Estimates, from a fitted model

# ML-estimated highest phonon frequency [meV]; ML-estimated Debye temperature [K]
Mn2TeO6, 96.9 547
CdNb2S4, 52.0 272
Rb2PdSc2 (space group P-3m1), 30.2 142
Ca2H8IrO8, 391 386
Cd0.89Mn0.11Te, 22.6 153
RbCr(GeO3)2, 112 435
Ba11C2N10, 192 189
Rb2PtI4, 22.6 104
Nd3Si2Cl3O7, 116 383
CaPbCl6, 38.7 160
Ba2Fe2H2OF10, 183 310
Eu0.94Nd0.06FeO3, 80.0 455
SrZn2SnC4O7, 195 309
Rb2PbBr4, 15.4 121
Y2MnSrO6, 84.8 473
Rb2TeAs3Cl15, 47.0 151